Predictions of a model fitted to DFT for known or invented materials:

ML-r²SCAN, with PBEsol+U's ε∞ gives tetragonal Ag2HgSnTe4 (I-4) a static εr of 19.0.

ML-r2SCAN predicts that SmZn3P3 (P63/mmc) (remark: 4f levels left out) has an estimated bandgap of 0.34 eV.

ML-r2SCAN gives tetragonal YCoNiB2 (I-4m2) a shear modulus of 119 GPa.

ML-r2SCAN predicts that triclinic HfZn2Se21O11F14 (P1) has a r2SCAN electronic dielectric constant of 3.63.

ML-r2SCAN predicts that Ir at infinite dilution in molybdenum has a heat of solution with respect to the pure elemental solute of 0.34 eV.

ML-r2SCAN predicts that triclinic MnBi7Pt3 (P1) has a bulk resistivity at room temperature of 57 μΩ cm.

ML-r²SCAN+rVV10 gives a-B0.63Si0.22P0.08Li0.07O1.62 (remark: a learned potential made the glass) an energy of formation ΔEf of -2.60 eV/atom.

ML-r2SCAN predicts that the (110) surface plane of tetragonal zirconium ditelluride (P4_2/mnm) has a work function Φ of 5.02 eV.

ML-r2SCAN predicts that the (001) surface plane of orthorhombic Cs2Pt3S4 (Fmmm) has an IP of 3.34 eV.

ML-r²SCAN+rVV10 with HSE06 band edges gives an AuSn(0001)/lanthanum gallate (100) Schottky contact (remark: this method failed a lab check) an Ec − EF at the interface of 1.92 eV.

ML-HSE06 gives monoclinic bismuth sulfate (C2/c) an estimated bandgap of 5.92 eV.

ML-r²SCAN+rVV10 with HSE06 band edges gives the lithium niobite (0001)/beryllium oxide (10-10) interface a VBO (film relative to the substrate) of 6.26 eV.

ML-r²SCAN+rVV10 predicts that rhombohedral Li3RhO8 (R-3m) has an estimated bandgap of 0.00 eV.

ML-r²SCAN+rVV10 gives CuPd(110) on Y2SiO5(−111) (X2 oxyorthosilicate structure) (remark: this method failed a lab check) an ideal work of separation (W_sep) of 1.17 J m⁻².

ML-r²SCAN+U predicts that monoclinic Ti2FeO5 (C2/c) (remark: without LO-TO splitting) has a highest Γ-point phonon frequency of 760 1/cm.

ML-HSE06+SOC predicts that the In0.3125Al0.6875As0.9375P0.0625/CdMgSe (31.25% Cd) heterojunction, pseudomorphic on InP(110) (remark: this method failed a lab check) has a VBO (first layer relative to the second layer) of 1.24 eV.

ML-r²SCAN+rVV10 predicts that Fe(110) on MoC(10−10) (tungsten carbide structure) (remark: this method failed a lab check) has an ideal work of separation (W_sep) of 5.27 J m⁻².

ML-r²SCAN+rVV10 gives orthorhombic CsHoZnS3 (Cmcm) a conduction-band effective mass of 0.64 m_e.

ML-r2SCAN gives monoclinic TiVO4 (C2/m) a formation energy per atom of -2.97 eV/atom.

ML-HSE06 predicts that the (10-1) surface of Sr5Si2N6 (C2/c) (from the bulk band edges) has an IP of 2.35 eV.

ML-r2SCAN predicts that amorphous As88Ta12 oxide (remark: a learned potential made the glass) has an estimated band gap including tail states of 3.29 eV.

ML-LDA predicts that tetragonal Sr2La2Al2Zn2Ga (P-4m2) has a bulk modulus B of 48.6 GPa.

ML-r2SCAN predicts that a neutral missing chromium atom (v_Cr) in orthorhombic Hf2Zr3Cr4Cu3Ge8 (Immm) (Cr-rich) has an E_form of 0.70 eV.

ML-r2SCAN predicts that orthorhombic SrCuIn2 (F222) has a bulk resistivity at room temperature of 30.9 μΩ cm.

ML-r²SCAN+rVV10 gives the Mn–V antisite pair in monoclinic Mn2VSe6 (P2_1/c) (charge: 0) a formation energy of a close antisite pair of 0.04 eV.

ML-PBEsol gives tetragonal FTi4N5 (I4/m) an estimated bandgap of 0.22 eV.

ML-r2SCAN gives trigonal Li3Fe3Ni4 (P-3m1) a shear modulus of 47.6 GPa.

ML-r²SCAN+rVV10 gives a-Pb0.43Si0.37Nb0.2O1.67 (remark: a learned potential made the glass) an energy of formation ΔEf of -2.44 eV/atom.

ML-r²SCAN+rVV10 gives tellurium dioxide (101)/BaZrN2(001) (remark: this method failed a lab check) a separation work of 1.32 J m⁻².

ML-HSE06+SOC gives the silicon/AlGaAs (62.5% Al) heterojunction, pseudomorphic on Si0.75Ge0.25(110) (remark: this method failed a lab check) a CBO (second layer relative to the first layer) of 0.29 eV.

ML-r²SCAN+rVV10 with HSE06 band edges gives Fm-3m Li2S(111) on P-6m2 InSe(0001) a VBO (film relative to the substrate) of 0.34 eV.

ML-r²SCAN+rVV10 predicts that trigonal Pb4I3Br5 (P3m1) has a shear modulus of 6.6 GPa.